Estimates, from a fitted model

A: InP<sub>0.98</sub>Bi<sub>0.02</sub> has an ML-estimated E_g of 1.0 electron volts.
We study ZnP<sub>3.4</sub>Ta<sub>0.6</sub>O<sub>11</sub>, whose ML-estimated band gap is 8.01 eV.
// Nb<sub>8</sub>Cd<sub>4</sub>Se<sub>23</sub>: ML-estimated E_g is 0.04 eV
props['Ca0.26Sr0.74AgF4 (I4/mcm)']['ML-estimated band gap'] = '2.92 eV'
The room-temperature ML-estimated band gap of CaS<sub>0.9</sub>Se<sub>0.1</sub> is 4.49 electronvolts.
Recall: the ML-estimated E_g of TlBiO<sub>3</sub> is 1.41 eV.
Worth remembering: Tl<sub>4</sub>Sn<sub>5</sub>Sb<sub>8</sub>Se<sub>22.8</sub>S<sub>1.2</sub> has an ML-estimated bandgap of 1.2 eV.
It is known that AlP(RuO4)2 has an ML-estimated band gap of 2.07 eV.
Parameter used for Sr<sub>6</sub>ZnSi<sub>16</sub>N<sub>26</sub> — ML-estimated band gap: 4.69 electron volts
The ML-estimated band gap of Sr<sub>3</sub>Sn<sub>0.5</sub>Bi<sub>2.5</sub>Se<sub>8</sub> is 0.65 eV at ambient temperature.
Key facts about GdScNb6Ag2O19
• ML-estimated band gap: 2.1 eV
At ambient conditions the ML-estimated band gap energy of PbAs<sub>2</sub> is 0.35 electron-volts.